According to ML-r2SCAN, Mg2CdTe3 (space group Cmc21) has a hole Frohlich coupling of 1.2.
At the ML-r2SCAN level, GdAsO4 (space group I41/amd) shows a hole Frohlich coupling of 5.